Crystal	Symmetry	Method	DOS at the Fermi level [per eV per atom]
orthorhombic La<sub>8</sub>In<sub>2</sub>Sn intermetallic	Immm	ML-r2SCAN meta-GGA	1.10